ML-r²SCAN+rVV10 predicts that Fm-3m Na2Se(111) on Fd-3m Si(100), fit 2 (remark: this method failed a lab check) has a work of separation of 0.6 J m⁻².

ML-r²SCAN+rVV10 gives a film of TaMoN (001) on tetragonal PbTiO3 (100) (remark: this method failed a lab check) a work of separation of 2.2 J m⁻².

ML-r²SCAN+rVV10 gives F-43m CdS(110) on Cmcm ZrSi2(010) (remark: this method failed a lab check) a work of separation of 1.8 J m⁻².

ML-r²SCAN+rVV10 gives Pm-3m SrMg(100) on P42/mnm TaO2(110) (remark: this method failed a lab check) a work of separation of 1.7 J m⁻².

ML-r²SCAN+rVV10 predicts that a film of SrRuO3 (100) on fcc Co (100) (remark: this method failed a lab check) has a work of separation of 2.6 J m⁻².

ML-r²SCAN+rVV10 predicts that a film of PrCd (111) on CdSiAs2 (110) (remark: this method failed a lab check) has a work of separation of 2.1 J m⁻².

ML-r²SCAN+rVV10 predicts that a film of LaTe (100) on InSb (110) (remark: this method failed a lab check) has a work of separation of 0.9 J m⁻².

ML-r²SCAN+rVV10 gives a film of NaNO3 (10-14) on CuBSe2 (110) (remark: this method failed a lab check) a work of separation of 0.3 J m⁻².